Calculated results with some random noise added

We ran approximate HSE06 hybrid DFT on Hf replacing Al complexed with Ti replacing Al in wurtzite AlN (space group P6₃mc) and found that its pairing energy (Fermi energy at the valence band edge, positive = bound) is -0.58 eV.
When P replacing C complexed with Sc replacing Si in 4H-SiC is calculated with approximate HSE06 hybrid DFT, the pairing energy (P_C¹⁺ + Sc_Si⁰ → (P_C-Sc_Si)¹⁺, positive = bound) is 0.2 eV.